Machine-learning estimates (not simulated directly).

Calculations on the ZrO2-terminated BaZrO$_3$ (001) (cubic perovskite type)/Zn (0001) interface with ML-r²SCAN+rVV10 with HSE06 band edges yield a Schottky barrier height for electrons of 1.59 eV. Calculations on interstitial H in SrSnO3 (Pnma) with ML-HSE06 (remark: further charges may be stable) yield a donor level (+/0) above E$_v$ of 3.56 eV. With ML-r2SCAN, we obtain for SrSc$_3$Ni (Pm$\bar{3}$m) a formation energy from the elements of -0.03 eV/atom. With ML-r2SCAN, we obtain for La$_6$Ge$_2$VS$_{14}$ (20$\bar{2}$1) (P3) an E$_{surf}$ of 0.72 J m⁻². Calculations on Cs$_{12}$MgV$_3$Se$_{13}$ (001) (P$\bar{1}$) (from the bulk band edges) with ML-HSE06 yield an ionization potential (IP) of 3.13 eV. With ML-HSE06 with spin–orbit coupling, we obtain for the interface of InP with MgS$_{0.625}$Se$_{0.375}$ on GaAs(110) (remark: this method failed a lab check) an electron barrier from InP into MgS$_{0.625}$Se$_{0.375}$ of 0.68 eV. Calculations on a neutral Nb vacancy in Ta$_4$Nb$_5$ (I4/mmm) (Nb-rich) with ML-r2SCAN yield a defect formation enthalpy ΔH$_f$ of 2.93 eV. Calculations on Ge$_5$AlS$_3$ (Cm) with ML-r2SCAN yield a formation energy from the elements of -0.40 eV/atom. Calculations on amorphous S18As13Se69 with ML-HSE06 (remark: a learned potential made the glass) yield a predicted band gap E$_g$ excluding band-tail states of 2.31 eV. Calculations on ThHfN$_2$Te (I$\bar{4}$m2) with ML-r2SCAN yield an electron effective mass m* of 0.71 mₑ. Calculations on MgSiPtXe$_4$F$_{18}$ (P2$_1$) with ML-r²SCAN and r²SCAN+rVV10 yield an optical permittivity ε$_{opt}$ of 2.47. With ML-r²SCAN+rVV10, we obtain for In (101)/1L-WSSe (S side down) a work per unit area to rigidly separate the interface of 0.42 J m⁻².